Estimates for ideal, clean interfaces

According to estimated r2SCAN+rVV10, a film of CaI2(0001) on KErS2(10-14) has an interfacial work of separation of 0.22 J/m².
At the estimated r2SCAN+rVV10 level, a film of Ti(10-11) on K3AuO(100) (remark: this method failed a lab check: work of separation) shows an interfacial work of separation of 1.21 J/m².
According to estimated r2SCAN+rVV10, a film of TiSe2(0001) on MgSiAs2(001) (remark: this method failed a lab check: work of separation) has an interfacial work of separation of 0.46 J/m².
According to estimated r2SCAN+rVV10, a film of YB12(111) on BaPd(010) has an interfacial work of separation of 1.9 J/m².
At the estimated r2SCAN+rVV10 level, a film of SrHg(100) on Ti3AlC2(0001) shows an interfacial work of separation of 2.61 J/m².
At the estimated r2SCAN+rVV10 level, a film of TmIn3(100) on TiSe2(0001) shows an interfacial work of separation of 1.31 J/m².
At the estimated r2SCAN+rVV10 level, P42/n Zr3Si(100) on I41/a SrZnF4(001) (remark: this method failed a lab check: work of separation) shows an interfacial work of separation of 1.72 J/m².
According to estimated r2SCAN+rVV10, a film of KZnF3(100) on ZnCr2O4(100) has an interfacial work of separation of 1.89 J/m².
At the estimated r2SCAN+rVV10 level, a film of V2AlC(0001) on LiOH(001) (remark: this method failed a lab check: work of separation) shows an interfacial work of separation of 0.6 J/m².
According to estimated r2SCAN+rVV10, a film of IrO2(110) on CsF(100) (remark: this method failed a lab check: work of separation) has an interfacial work of separation of 0.8 J/m².
According to estimated r2SCAN+rVV10, Pnma Sb2S3(100) on R-3m RbLaO2(10-14) has an interfacial work of separation of 0.42 J/m².
At the estimated r2SCAN+rVV10 level, a film of CoGe(110) on SiS2(010) (remark: this method failed a lab check: work of separation) shows an interfacial work of separation of 0.68 J/m².